# Predictions of a model fitted to DFT for real and hypothetical materials (not simulated directly)

Ba7Ni5Ga6V3 (P-6) was studied in ML-r2SCAN meta-GGA, where its ρλ product along the best axis equals 30.8 ×10⁻¹⁶ Ω m². Within ML-r2SCAN meta-GGA, Ca4ZrRh5 (P4/mmm) is found to have a ρλ product along the best axis of 13.0 ×10⁻¹⁶ Ω m². Within ML-r2SCAN meta-GGA, MnZn2Sb (P4/mmm) is found to have a ρλ product along the best axis of 14.0 ×10⁻¹⁶ Ω m². Within ML-r2SCAN meta-GGA, Sr2U4GaAl3 (R3m) is found to have a ρλ product along the best axis of 38.7 ×10⁻¹⁶ Ω m². Within ML-r2SCAN meta-GGA, Sr6AgIn (P-6m2) is found to have a ρλ product along the best axis of 40.3 ×10⁻¹⁶ Ω m². Y2AuZn3Ga4 (P-4m2) was studied in ML-r2SCAN meta-GGA, where its ρλ product along the best axis equals 14.3 ×10⁻¹⁶ Ω m². Y6Pb2O3P (C2/m) was studied in ML-r2SCAN meta-GGA, where its ρλ product along the best axis equals 26.2 ×10⁻¹⁶ Ω m². La3Rh7Mo2 (R-3m) was studied in ML-r2SCAN meta-GGA, where its ρλ product along the best axis equals 14.1 ×10⁻¹⁶ Ω m².